Machine-learning estimates, not calculations

[ML-HSE06] monoclinic HfO2 [P21/c], 1NN complex of the Nb-on-Hf substitution with one Na atom in place of a host Hf atom: binding energy, neutral complex from neutral partners = 3.31 eV
[estimated HSE06] wurtzite GaN, 1NN complex of the Cu_Ga substitutional defect with Be at a site normally held by Ga: energy gain upon Be_Ga(0) + Cu_Ga(0) + h⁺ → Be_Ga–Cu_Ga(+1) = 0.56 eV
[ML-predicted HSE06] c-In2O3, Ge_In-La_In pair: binding energy for Ge_In(+1) + La_In(0) → Ge_In–La_In(+1) = 0.2 eV
[ML-predicted HSE06] diamond cubic Si [Fd-3m], C at a site normally held by Si immediately neighbouring the Si_i defect (remark: shallow levels aren't counted): 0/-1 ionization level above the VBM = 1.02 eV
[surrogate HSE06] zinc-blende GaAs, interstitial F next to interstitial N: pair binding energy at total charge 0 = 1.09 eV
[estimated r2SCAN] SiC, As_C–V_C pair with charge +3, 4H: diffusion barrier = 5.74 eV
[ML-HSE06] β-Si3N4, Nb occupying one Si site as a nearest neighbour of a single C atom replacing N (remark: shallow levels aren't counted): +2/+1 transition level relative to the CBM (downward) = 5.34 eV
[estimated HSE06] InGaZnO4 [P2/m], Ge_In-V_Zn pair, an ordered alloy (remark: shallow levels aren't counted): ε(+2/-1) measured down from the conduction band edge = 2.09 eV
[ML-r2SCAN] wurtzite AlN, interstitial C atoms carrying total charge 0: energy barrier for diffusion (excluding formation) = 1.72 eV
[ML-predicted HSE06] SiGe, ordered as zinc blende (the real alloy is random), P replacing a Ge atom paired with a Ni_i interstitial (remark: shallow levels aren't counted): energy of the 0/-1 transition below the conduction band bottom = 0 eV
[ML-estimated HSE06] HfSiO4 [I41/amd], nearest-neighbor pair of a Zn_Si substitution and substitutional nitrogen on the oxygen sublattice: complex binding energy for total charge +5 = 3.53 eV
[ML-estimated r2SCAN] MgO, Lu on the Mg site paired with a Mg vacancy in charge state -1, rock-salt: migration barrier = 3.02 eV
[surrogate HSE06] HfZrO4 [Pc], nearest-neighbour configuration of La on the Zr sublattice and one Ga atom in place of a host Zr atom, an ordered alloy (remark: shallow levels aren't counted): transition level above valence band (+1/0) = 0.68 eV
[ML-predicted r2SCAN] InP [F-43m], interstitial Mo atoms, q = +2, zinc-blende: kinetic barrier to long-range diffusion = 1.27 eV
[ML-predicted HSE06] β-Ga2O3, nearest-neighbour pair of Cu on the Ga sublattice and the O monovacancy (remark: shallow levels aren't counted): energy of the +2/+1 transition below the conduction band bottom = 3.36 eV
[ML-estimated HSE06] CuAu-I ordered InGaAs2, Sc on the In sublattice paired with the C-on-As substitution at nearest-neighbour distance, an ordered alloy: neutral-state association energy = -0.01 eV
[ML-estimated HSE06] hexagonal La2O3 [P-3m1], 1NN complex of Sc substituting for La with a single P atom replacing O: charge-conserving binding energy for P_O(+3) + Sc_La(0) → P_O–Sc_La(+3) = 1.19 eV
[surrogate HSE06] rutile SnO2, substitutional Ba on the Sn sublattice paired with a N_O substitution (remark: shallow levels aren't counted): E(+2/+1) − E_VBM = 1.68 eV
[ML-estimated HSE06] BAs [F-43m], migration of interstitial Nb, zinc-blende, charge +3: kinetic barrier to long-range diffusion = 2.79 eV
[ML-HSE06] alpha-Al2O3, C on O's site next to a vacancy of Al: binding energy of the complex formed via C_O(+2) + v_Al(-3) → C_O–v_Al(-1) = 4.04 eV
[surrogate r2SCAN] TaN [P-6m2], titanium migration by the vacancy mechanism, WC-type, on N's site, paired with a vacancy of N: kinetic barrier to long-range diffusion = 4.93 eV
[surrogate r2SCAN] ZnS [F-43m], interstitially diffusing Co with charge 0, zinc-blende: rate-limiting migration barrier = 0.45 eV
[surrogate HSE06] zinc-blende ZnSe, C(Se) diffusing via V(Se) [-2]: kinetic barrier to long-range diffusion = 2.39 eV
[surrogate HSE06] diamond (C), Hf on C's site next to interstitial Ni: binding energy for E_F pinned at the valence band's top = 0.85 eV